Output of a DFT surrogate for materials that may not exist (not calculations):

| formula | symmetry | system | method | vacuum work function [eV] |
|---|---|---|---|---|
| La8Ge5As | I-4 | (101) slab | ML-r²SCAN | 2.83 |
| YMg2In3 | Cmmm | (100) slab | ML-PBEsol | 3.89 |
| Ca2Pd2Ni | Immm | (010) surface | ML-r²SCAN | 3.26 |
| Hf2IrZn | Fm-3m | (110) surface | ML-r²SCAN | 4.15 |
| Ce3Ag4Sn4 | Immm | (011) slab | ML-r²SCAN | 3.54 |
| Sc11Te10S2 | R3 | (10-11) slab | ML-r2SCAN+D4 | 3.57 |
| Nb24Ru8O9F27 | P2 | (001) surface | ML-r²SCAN | 4.51 |
| RuSiO5 | P2_1 | (10-2) slab | ML-r2SCAN+rVV10 | 7.00 |